crystal; space group; system; theory; remark; charge-state transition level (+/0) referenced to the VBM [eV]
AgLi3SiO4; I41/a; Lu on Ag's site; ML-r2SCAN with HSE06 band edges; further charges may be stable; 3.28
TeO2Br2; Pmc21; Se on Br's site; ML-HSE06; further charges may be stable; 1.24
ZnPt3O6; #65; hydrogen interstitial; ML-r2SCAN with HSE06 band edges; further charges may be stable; 1.16
CuAlSnSe4; #82; nitrogen-for-tin substitution; ML-HSE06; further charges may be stable; 0.45
KNa3Cu2P2; Pm; P on K's site; ML-r2SCAN with HSE06 band edges; further charges may be stable; 0.34
CH6ClN2NaO2; #31; nitrogen self-interstitial; ML-r2SCAN with HSE06 band edges; further charges may be stable; 1.86
MnCoSiO4; #221; vacancy on the oxygen sublattice; ML-r2SCAN with HSE06 band edges; further charges may be stable; 1.78
Lu3ScO6; #148; lanthanum-for-scandium substitution; ML-r2SCAN with HSE06 band edges; further charges may be stable; 0.71